According to an ML model of a learned potential, amorphous Si58Ho35Sn7 oxynitride with 33% N has a dens. of 4.36 g cm⁻³.
At the ML-r2SCAN level, CaGeP<sub>2</sub> (space group P3c1, No. 158) (for T = 300 K) shows an isotopically pure lattice thermal conductivity of 4.4 W/(m·K).
According to ML-r²SCAN+rVV10, BaAg2O2 (space group I41/amd) has a shear modulus G of 20.5 GPa.
At the ML-r²SCAN with HSE06 band edges level, Zr on the S site in Be<sub>2</sub>TeS (space group I-42d, No. 122) (remark: further charges may be stable) shows a transition level ε(−1/0) measured from the VBM of 2.08 eV.
According to ML-r²SCAN with hybrid band edges, the amorphous Ti<sub>0.6</sub>Y<sub>0.4</sub>O<sub>1.2</sub>/4H-SiC insulator-semiconductor interface (remark: a learned potential made the glass; this method failed a lab check) has a conduction band offset (Ti<sub>0.6</sub>Y<sub>0.4</sub>O<sub>1.2</sub> minus 4H-SiC) of -0.28 eV.
At the ML-r2SCAN level, the PbPt<sub>16</sub>Zr<sub>7</sub>Se<sub>32</sub>(21-30) surface (space group P6<sub>3</sub>/mmc, No. 194) shows a vacuum work function of 5.00 eV.
According to ML-r²SCAN+rVV10, 1L-ZrSe<sub>3</sub> on an indium (101) electrode has an unrelaxed separation energy per unit area of 0.85 J/m^2.
At the ML-HSE06 level, the C<sub>12</sub>H<sub>17</sub>BO<sub>4</sub>S(-111) surface (space group P-1, No. 2) (from the bulk band edges) shows a VBM depth below vacuum of 6.18 eV.
According to ML-r²SCAN+rVV10, a neutral Zr vacancy in EuZrSe3 (space group Pnma) (Zr-rich) has a defect formation enthalpy ΔH<sub>f</sub> of 5.19 eV.
At the ML-r2SCAN level, Y2Hf2Sc5Ti8N19 (space group P3m1) shows a compression modulus of 229 GPa.
At the ML-r2SCAN level, TiGeO<sub>2</sub> (space group P-1, No. 2) shows a predicted band gap of 0.00 eV.
At the ML-r2SCAN level, Zn9In2Cu6Sb9 (space group P4mm) shows a Drude plasma frequency of 3.82 eV.
According to ML-HSE06, Bi<sub>2</sub>In<sub>2</sub>TlLaCsCl<sub>17</sub> (space group P-1, No. 2) has a predicted band gap of 4.43 eV.
At the ML-r2SCAN level, Ge as a dilute alloying solute in vanadium metal (space group Im-3m, No. 229) shows an enthalpy of solution from the pure element of -1.35 eV.
According to ML-r2SCAN, a neutral vacant Au site in InAu<sub>4</sub>Pd<sub>5</sub> (space group P4/mmm, No. 123) (under gold-rich conditions) has a defect formation enthalpy ΔH<sub>f</sub> of 1.04 eV.
According to ML-HSE06, GaIn<sub>2</sub>Ca<sub>3</sub>Cl<sub>9</sub> (space group P2<sub>1</sub>, No. 4) has a predicted band gap of 4.28 eV.
According to ML-r2SCAN, KGeSbSe<sub>3</sub> (space group P2<sub>1</sub>/c, No. 14) has a formation energy from the elements of -0.62 eV per atom.
At the ML-r²SCAN+rVV10 with HSE06 band edges level, antisite Sb on the S sublattice in Sb<sub>4</sub>TeS<sub>5</sub> (space group Pmn2<sub>1</sub>, No. 31) (remark: further charges may be stable) shows a transition level ε(−1/0) measured from the VBM of 0.50 eV.
At the ML-r2SCAN level, Ir<sub>2</sub>V<sub>3</sub>Ti<sub>3</sub> (space group R32, No. 155) shows a ρ(300 K) of 43.4 μΩ·cm.
At the ML-r2SCAN level, AlZn<sub>11</sub>Mg (space group C2/m, No. 12) shows a ρ(300 K) of 11.4 μΩ·cm.
According to ML-HSE06, the CoSr<sub>5</sub>O<sub>6</sub>(111) surface (space group Pnnm, No. 58) (from the bulk band edges) has a VBM depth below vacuum of 3.91 eV.
At the ML-r²SCAN+rVV10 with HSE06 band edges level, cubic Cu<sub>3</sub>VS<sub>4</sub> (100) with an orthorhombic palladium monosilicide (011) overlayer (remark: this method failed a lab check) shows a φ<sub>Bn</sub> of 0.61 eV.
According to ML-r²SCAN+rVV10 with HSE06 band edges, wurtzite-stannite Cu<sub>2</sub>HgSiS<sub>4</sub> (010) with a hexagonal niobium nitride (10-10) overlayer (remark: this method failed a lab check) has a φ<sub>Bn</sub> of 0.96 eV.
According to ML-r2SCAN, TiC on 4H-SiC(000-1) has an interfacial energy σ of 1.11 J/m^2.